## K18Pu2Rb3Te15Zr in Pc
ML-r2SCAN + spin-orbit coupling results
conduction spin splitting: 1.2 meV

## AsMg3O4 in P2/c
ML-r2SCAN+U results
gap slope with pressure: 0 meV/GPa

## BPdSc in Cmcm
ML-r2SCAN results
unscreened plasma energy of free electrons: 4.58 eV

## BaGa2O4 in R3c
ML-r2SCAN results
highest phonon frequency: 805 cm-1

## La3MgF5 in P63/mcm
ML-r2SCAN+rVV10 results
vibrational free energy (50 K): 36.5 meV/atom

## CuO3Pd in C2/m
ML-r2SCAN results
cohesive energy: 3.88 eV/atom

## Ca8Cr3O24RhV4 in P-1
ML-HSE06 results
refractive index: 2.58

## TiIr6Al5 in Immm
ML-r2SCAN results
highest plasma frequency: 5.75 eV

## CeMgSr6 in P-31c
ML-r2SCAN results
lowest plasma frequency: 1.10 eV

## InLi2 in P1
ML-r2SCAN+rVV10 results
Young's modulus: 56 GPa

## ordered U3S0.5Se1.5P in C2/m
ML-r2SCAN+rVV10 results
interband ε2 (0.5 eV): 41.1

## EuFMoO4 in P21/c
ML-r2SCAN and HSE06 results
electronic polarisability: 11.1 Å³ per formula unit